Predictions of a model fitted to DFT for known or invented materials (not simulated directly).

Formula  Space group  Case  Functional  Remark  Transition level ε(1-/0) measured from the VBM [eV]
Gd2Mo4O15  P-1  oxygen-on-molybdenum antisite defect  ML-r²SCAN with HSE06 band edges  further charges may be stable  2.29
MgZn2S3  Imm2  lithium substituting for magnesium  ML-DD-RSH-CAM  further charges may be stable  0.88
TbTiVN4  P-1  nitrogen-on-titanium antisite defect  ML-r²SCAN with HSE06 band edges  further charges may be stable; 4f levels left out  1.66
Ba2HfTiO6  P4mm  Al on Hf's site  ML-r²SCAN with HSE06 band edges  further charges may be stable  0.74
InAl3O6  R32  interstitial H  ML-DD-RSH-CAM  further charges may be stable  6.48
Zn2GeO4  P4322  vacancy on the germanium sublattice  ML-HSE06  further charges may be stable  1.79
La3Au3Bi4  I-43d  magnesium substituting for lanthanum  ML-r²SCAN+rVV10 with HSE06 band edges  further charges may be stable  0.00
wurtzite-stannite Cu2HgSiSe4  -  nitrogen substituting for selenium  ML-DD-RSH-CAM  further charges may be stable  0.72